Compound  Theory  Remark  Electron barrier [eV]
Ta(110) (Im-3m)/Sb2Te3(0001) (R-3m) contact  ML-r2SCAN+rVV10 with HSE06 band edges  this method failed a lab check  -0.17
Au(111) (Fm-3m)/CaF2(110) (Fm-3m) contact  ML-r2SCAN+rVV10 with HSE06 band edges  this method failed a lab check  5.04